{"formula": "Y5Lu6As5O24", "sg": "R3m", "xc": "ML-r2SCAN+rVV10", "bulk modulus [GPa]": 115}
{"formula": "AlGaN2(0001) covered by YCo2", "xc": "ML-r2SCAN with HSE06 band edges", "remark": "this method failed a lab check", "electron barrier [eV]": 0.97}
{"formula": "Ga2AsSb(001) covered by HfN", "xc": "ML-r2SCAN with HSE06 band edges", "remark": "this method failed a lab check", "electron barrier [eV]": 0.17}
{"formula": "Pb2TiO5", "sg": "P4mm", "xc": "ML-r2SCAN+rVV10", "predicted band gap [eV]": 0.92}
{"formula": "LaSF(101) (P4/nmm)/BaTiO3(100) (Amm2) heterointerface, lattice match 3", "xc": "ML-r2SCAN+rVV10 with HSE06 band edges", "valence offset (film less substrate) [eV]": 1.11}
{"formula": "bilayer of TaOF3", "xc": "ML-r2SCAN+rVV10", "remark": "this method failed a lab check", "work of separation [J/m²]": 0.387}
{"formula": "Gd8Ga7BO24", "sg": "P-1", "case": "(011) surface", "xc": "an ML model of the study of adsorption in HSE06 (starting from r2SCAN's structures)", "adsorption energy of F by HSE06 [eV]": 0.71}
{"formula": "AuTa3O8", "sg": "P21/c", "case": "substitutional Nd impurity at the Au site", "xc": "ML-r2SCAN with HSE06 band edges", "remark": "further charges may be stable; 4f levels left out", "transition level above valence band (+1/0) [eV]": 2.34}
{"formula": "β-Al1.25In0.25Ga0.5O3/β-Al1.5Ga0.5O3 on β-Al0.25Ga1.75O3(001)", "xc": "an ML model of a dielectric-dependent hybrid+SOC", "remark": "this method failed a lab check", "electron barrier from the first layer into the second [eV]": 0.62}
{"formula": "VInSe4", "sg": "P2/c", "case": "(010) slab", "xc": "ML-RPBE", "adsorption energy of O by RPBE [eV]": 1.79}
{"formula": "amorphous Sc62Te38 oxide", "xc": "ML-DFT (r2SCAN)", "remark": "a learned potential made the glass", "predicted gap with tail states [eV]": 2.96}
{"formula": "AlSi29C29N", "sg": "Cm", "case": "(010) slab", "xc": "ML-DFT (r2SCAN)", "surface energy [J/m²]": 3.03}
{"formula": "Sn3In2Te6", "sg": "R-3c", "xc": "ML-hybrid DFT (HSE06)", "predicted band gap [eV]": 0.07}
{"formula": "IBi2Se", "sg": "Amm2", "xc": "ML-DFT (PBEsol)", "bulk modulus [GPa]": 25.6}
{"formula": "Ba3TiO5", "sg": "I4/mcm", "case": "(112) surface", "xc": "ML-DFT (r2SCAN)", "surface energy [J/m²]": 0.71}
{"formula": "ZnGaB3Sb2S7", "sg": "R-3m", "case": "temperature: 300", "xc": "ML-r2SCAN+rVV10", "mean lattice thermal conductivity with one isotope of each element at 300 K by the Boltzmann equation in r2SCAN [W/(m K)]": 2.75}
{"formula": "RhPd5", "sg": "P-3m1", "case": "(10-10) slab", "xc": "ML-DFT (r2SCAN)", "work function [eV]": 4.90}
{"formula": "R-3m MgAl2Se4(0001) on Pm-3m PbTiO3(100)", "xc": "ML-r2SCAN+rVV10 with HSE06 band edges", "valence offset (film less substrate) [eV]": 0.75}
{"formula": "Ho2In15AgSn9", "sg": "R-3m", "xc": "ML-DFT (r2SCAN)", "remark": "4f levels left out", "predicted band gap [eV]": 0.00}
{"formula": "LaLu2Ta3NbSi5", "sg": "P21/c", "xc": "ML-DFT (r2SCAN)", "shear modulus [GPa]": 95}
{"formula": "KRb2Y6TcO13", "sg": "I-4", "xc": "ML-DFT (r2SCAN)", "bulk modulus [GPa]": 109}
{"formula": "Al5VCu8Si3", "sg": "C2/c", "xc": "ML-DFT (r2SCAN)", "bulk modulus [GPa]": 137}
{"formula": "fergusonite thulium orthoniobate", "case": "(010) slab", "xc": "ML-DFT-LDA", "remark": "4f levels left out", "ionization energy [eV]": 7.93}
{"formula": "BaSrAg2As2", "sg": "P-3m1", "xc": "ML-r2SCAN+rVV10", "mean lattice thermal conductivity with one isotope of each element at 300 K by the Boltzmann equation in r2SCAN [W/(m K)]": 2.68}
{"formula": "LaHSe", "sg": "P63/mmc", "xc": "ML-DFT (r2SCAN)", "bulk modulus [GPa]": 73}
{"formula": "thorium digermanide", "sg": "R-3m", "case": "(01-12) slab", "xc": "ML-DFT (r2SCAN)", "surface energy [J/m²]": 0.97}
{"formula": "Ga2S5", "sg": "Cmc21", "xc": "ML-r2SCAN and r2SCAN+rVV10", "static dielectric constant": 10.2}
{"formula": "Lu3NbO7", "sg": "C2221", "case": "(001) slab, from the bulk band edges", "xc": "ML-DFT (r2SCAN)", "ionization energy [eV]": 5.22}
{"formula": "Li3Mg2AuO6", "sg": "C2/m", "case": "300 K", "xc": "ML-DFT (r2SCAN)", "isotopically pure lattice thermal conductivity [W/(m K)]": 5.6}
{"formula": "Tl2MgNpS4", "sg": "P2/m", "xc": "ML-hybrid DFT (HSE06)", "predicted band gap [eV]": 1.58}
{"formula": "SrGa2O(BO3)2", "sg": "R32", "xc": "ML-DFT (r2SCAN)", "hole mass [m_e]": 11.9}
{"formula": "Rb11ZnCdSb5", "sg": "P-1", "xc": "ML-r2SCAN+rVV10", "electron effective mass [electron masses]": 0.251}